compound  symmetry  case  method  surface energy γ [J m⁻²]
Lu2CaO4  Pnma, orthorhombic  (302) facet  ML-r²SCAN+rVV10  1.5
Sn4GaCl  P63mc, hexagonal  (11-21) facet  ML-r²SCAN+rVV10  0.6
Pt3Al  P63/mmc  (30-31) surface  ML-r2SCAN meta-GGA  1.8
Hf3Al2O9  Pmmm, orthorhombic  (010) facet  ML-r2SCAN meta-GGA  1.1
ZnAlPSe  Pmn21  (010) surface  ML-r2SCAN meta-GGA  0.4
La3Pm  R-3m, rhombohedral  (10-14) facet  ML-r2SCAN meta-GGA  0.8
InFe3Lu2  R-3m, rhombohedral  (01-15) facet  ML-r2SCAN meta-GGA  1.5
InAl3Sb4  Pmn21  (230) surface  ML-r²SCAN+rVV10  0.6
Sc2WN4  Pbam  (221) surface  ML-DFT (PBEsol)  1.4
Zn2CdMgS4  I-42m, tetragonal  (001) facet  ML-r2SCAN meta-GGA  0.7
Sn15CuTe16  R3m, rhombohedral  (12-32) facet  ML-r²SCAN+rVV10  0.4
AuCuSeGe3  P21/m, monoclinic  (10-1) facet  ML-r2SCAN meta-GGA  0.4
Sr5TeS4  R-3m, rhombohedral  (10-17) facet  ML-r²SCAN+rVV10  0.7
α-Ti3AlC2  -  (10-11) facet  ML-r2SCAN meta-GGA  2.3
MgNa2H2  I4/mmm, tetragonal  (213) facet  ML-r²SCAN+rVV10  0.4
BeSiAs2  I-42d  (100) surface  ML-r2SCAN meta-GGA  1.1